1. CdSbP (C2, #5), vanadium-for-phosphorus substitution: ML-r²SCAN+rVV10 with HSE06 band edges (remark: further charges may be stable) transition level above valence band (0/-1) 0.38 eV